ML estimates for materials that may not exist:

Ba3 Bi2 Pd4 (space group C2/m) | ML-r2SCAN meta-GGA | minimum Drude plasma frequency over polarization directions 0.5 eV
Pd2 Zr3 (space group P4/mmm) | ML-r2SCAN meta-GGA | minimum Drude plasma frequency over polarization directions 3.0 eV
Ga5 La1 Y4 (space group P4/mmm) | ML-r2SCAN meta-GGA | minimum Drude plasma frequency over polarization directions 2.7 eV
Pd2Al3 (space group I4/mmm) | ML-r2SCAN meta-GGA | minimum Drude plasma frequency over polarization directions 5.1 eV
NdGeP (space group P-62m) | ML-r2SCAN meta-GGA | minimum Drude plasma frequency over polarization directions 1.9 eV
CaScTa2InOs (space group Pm) | ML-r2SCAN meta-GGA | minimum Drude plasma frequency over polarization directions 1.7 eV
As3 Cs2 Mo3 (space group P6̄m2) | ML-r2SCAN+rVV10 | minimum Drude plasma frequency over polarization directions 0.8 eV
In3 Nd1 Rh7 Sn3 V3 (space group P1̄) | ML-r2SCAN meta-GGA | minimum Drude plasma frequency over polarization directions 1.5 eV
Au1 Ge2 Zr1 (space group P4/nmm) | ML-r2SCAN meta-GGA | minimum Drude plasma frequency over polarization directions 3.8 eV
YLaAs2 (space group P4/mmm) | ML-r2SCAN meta-GGA | minimum Drude plasma frequency over polarization directions 1.1 eV
C2 N1 Y6 (space group P6₃/mmc) | ML-r2SCAN meta-GGA | minimum Drude plasma frequency over polarization directions 1.4 eV
Ca4Ni2CuB5 (space group C2/m) | ML-r2SCAN meta-GGA | minimum Drude plasma frequency over polarization directions 1.5 eV
C8 Na7 S3 (space group Pmm2) | ML-r2SCAN meta-GGA | minimum Drude plasma frequency over polarization directions 0.3 eV
Al1 Ni3 Pt5 Zn1 (space group P3̄m1) | ML-r2SCAN meta-GGA | minimum Drude plasma frequency over polarization directions 3.8 eV
IrB₂ (iridium diboride) (space group I4/mcm) | ML-r2SCAN meta-GGA | minimum Drude plasma frequency over polarization directions 4.6 eV
Mg1 Ni3 (space group R3̄m) | ML-r2SCAN meta-GGA | minimum Drude plasma frequency over polarization directions 3.7 eV
Pd1 Pt1 Zr3 (space group Cmcm) | ML-r2SCAN meta-GGA | minimum Drude plasma frequency over polarization directions 3.0 eV
Cu9 Mn2 Pd6 Sr3 (space group Immm) | ML-r2SCAN meta-GGA | minimum Drude plasma frequency over polarization directions 3.1 eV
In3 Pt4 Sc2 Sn1 (space group P4̄m2) | ML-r2SCAN meta-GGA | minimum Drude plasma frequency over polarization directions 2.2 eV
Zn2PdSi (space group P63/mmc) | ML-r2SCAN meta-GGA | minimum Drude plasma frequency over polarization directions 4.2 eV
Fe1 Rh1 Zn6 (space group F4̄3m) | ML-r2SCAN meta-GGA | minimum Drude plasma frequency over polarization directions 3.2 eV
Ca5 Cu4 Pt1 (space group P4/mmm) | ML-r2SCAN meta-GGA | minimum Drude plasma frequency over polarization directions 5.2 eV
Hf1 Mg1 Rh2 (space group Amm2) | ML-r2SCAN meta-GGA | minimum Drude plasma frequency over polarization directions 2.7 eV
K4Ag3Br10 (space group I4/mmm) | ML-r2SCAN+rVV10 | minimum Drude plasma frequency over polarization directions 0.4 eV
Pt2 Sn4 Sr3 (space group C2/m) | ML-r2SCAN meta-GGA | minimum Drude plasma frequency over polarization directions 1.9 eV
P2Ni2Zn (space group Immm) | ML-r2SCAN meta-GGA | minimum Drude plasma frequency over polarization directions 4.4 eV
Ga2 Mg1 Sc1 Si4 (space group P3̄m1) | ML-r2SCAN meta-GGA | minimum Drude plasma frequency over polarization directions 2.3 eV
Mg6 Rh1 Sb2 (space group P6̄2m) | ML-r2SCAN meta-GGA | minimum Drude plasma frequency over polarization directions 3.6 eV
Al3 Mn4 Ru2 Sc6 (space group Fm3̄m) | ML-r2SCAN meta-GGA | minimum Drude plasma frequency over polarization directions 1.5 eV
Mg1 Sn3 Y4 (space group I4/mcm) | ML-r2SCAN meta-GGA | minimum Drude plasma frequency over polarization directions 1.7 eV
Ca1 Mg1 Pd1 (space group Cmcm) | ML-r2SCAN meta-GGA | minimum Drude plasma frequency over polarization directions 4.3 eV
C1 Nb1 Zr1 (space group Pnna) | ML-r2SCAN meta-GGA | minimum Drude plasma frequency over polarization directions 2.6 eV